Learned estimates of DFT results for known or invented materials (not calculations):

ML-r2SCAN run on TiAl3 on BAs(110) finished: interfacial energy γ = 1.3 J m⁻²